Approximate values: calculated results with some random noise added.

For La on Al's site next to La on Al's site in α-Al2O3 (R-3c), the binding energy (Fermi energy at the valence band edge, positive means attraction) at the approximate HSE06 hybrid DFT level of theory is -0.82 eV.
As for the (C_O–Sr_Hf) defect complex in hafnium zirconate (HfZrO₄) (Pc, an ordered alloy) (remark: the host may rearrange around C_O–Sr_Hf(+2); the host may rearrange around C_O(+4)), the binding energy (C_O (q = +4) + Sr_Hf (q = -2) ⇌ (C_O–Sr_Hf) (q = +2), positive means attraction) with approximate HSE06 hybrid DFT comes out at 1.0 eV.
Checked the approximate HSE06 hybrid DFT binding energy (Ca_Al (q = +1) + Si_Al (q = +1) ⇌ (Ca_Al–Si_Al) (q = +2), positive means attraction) for the (Ca_Al–Si_Al) defect complex in wurtzite aluminium nitride and got about -0.4 eV.
Evaluating the binding energy (S_O (q = 0) + Nᵢ (q = +1) ⇌ (S_O–Nᵢ) (q = +1), positive means attraction) for the (S_O–Nᵢ) defect complex in baddeleyite-type hafnium(IV) oxide (remark: S_O–N_i(+1) can rearrange into a lower defect; S_O–N_i can rearrange into a lower defect; N_i can rearrange into a lower defect; a level of S_O–N_i may be missing) with approximate r2SCAN meta-GGA gives 1.1 eV.
Our approximate r2SCAN meta-GGA estimate of the binding energy (Mg_Si (q = 0) + Sc_Si (q = -1) ⇌ (Mg_Si–Sc_Si) (q = -1), positive means attraction) for Mg on Si's site next to Sc on Si's site in 4H-SiC (P63mc) is 0.16 eV.
Method: approximate HSE06 hybrid DFT; property: binding energy (V_Ge (q = -1) + Hᵢ (q = -1) ⇌ (V_Ge–Hᵢ) (q = -2), positive means attraction); structure: the (V_Ge–Hᵢ) defect complex in diamond-cubic germanium; value: about 2.12 eV.
